Q: What does ML-r2SCAN meta-GGA give for neutral Va_Ni in Y₂Hf₃Si₃Ni₃B₆ (P1) (Ni-rich)?
A: The defect formation energy is 2.00 eV.